| formula | method | remark | ΦBn [eV] |
|---|---|---|---|
| single-layer zirconium trisulfide in contact with Nb2CS2 | ML-r2SCAN+rVV10 with HSE06 band edges | this method failed a lab check | 1.0 |
| monolayer BiOCl on Sn(100) | ML-r2SCAN+rVV10 with HSE06 band edges | this method failed a lab check | -0.2 |
| monolayer SnS on Zr(0001) | ML-r2SCAN+rVV10 with HSE06 band edges | this method failed a lab check | 1.1 |
| single-layer gallium telluride in contact with 1T-TaSe2 | ML-r2SCAN+rVV10 with HSE06 band edges | this method failed a lab check | 1.3 |
| single-layer palladium diselenide in contact with niobium (100) | ML-r2SCAN+rVV10 with HSE06 band edges | this method failed a lab check | 1.3 |
| single-layer titanium trisulfide in contact with Td-WTe2 | ML-r2SCAN+rVV10 with HSE06 band edges | this method failed a lab check | 0.3 |
| single-layer MoSSe (Se side down) in contact with titanium diselenide | ML-r2SCAN+rVV10 with HSE06 band edges | this method failed a lab check | 1.7 |
| monolayer Bi2Te3 on Zn(0001) | ML-r2SCAN+rVV10 with HSE06 band edges | this method failed a lab check | -0.7 |
| single-layer bismuth oxybromide in contact with ruthenium (0001) | ML-r2SCAN+rVV10 with HSE06 band edges | this method failed a lab check | -0.5 |
| single-layer palladium disulfide in contact with tantalum nitride (110) | ML-r2SCAN+rVV10 with HSE06 band edges | this method failed a lab check | 1.2 |
| single-layer molybdenum disulfide in contact with tantalum disulfide | ML-r2SCAN+rVV10 with HSE06 band edges | this method failed a lab check | 1.7 |
| single-layer α-In2Se3 (octahedral indium down) in contact with rhodium ditelluride | ML-r2SCAN+rVV10 with HSE06 band edges | this method failed a lab check | -0.1 |